Estimated by a model fitted to DFT

At the surrogate r²SCAN+rVV10 level, R-3c Ni3C(01-12) on Pnma Sr2Sn(001) (remark: this method failed a lab check: work of separation) shows a work of separation W_sep of 2.3 J/m².
According to surrogate r²SCAN+rVV10, R-3m MoB2(10-11) on Fm-3m Pd(100) has a work of separation W_sep of 4.5 J/m².
According to surrogate r²SCAN+rVV10, cubic Ir3Ge7(110) with a hexagonal Pd2Si(11-21) overlayer has a work of separation W_sep of 2.5 J/m².
According to surrogate r²SCAN+rVV10, I4/mmm TiAl3(001) on Fm-3m RbI(100) (remark: this method failed a lab check: work of separation) has a work of separation W_sep of 0.5 J/m².
According to surrogate r²SCAN+rVV10, P63/mcm Y5Si3(0001) on P63/mmc C(0001) has a work of separation W_sep of 1 J/m².
At the surrogate r²SCAN+rVV10 level, orthorhombic Rb2P3(111) with a trigonal TiSe2(0001) overlayer (remark: this method failed a lab check: work of separation) shows a work of separation W_sep of 0.6 J/m².
At the surrogate r²SCAN+rVV10 level, P63/mmc Ti2AlN(0001) on P63/mmc Tl(10-11) shows a work of separation W_sep of 2.4 J/m².
At the surrogate r²SCAN+rVV10 level, P6/mmm FeSn(0001) on P63/mmc Mg(0001) shows a work of separation W_sep of 2.2 J/m².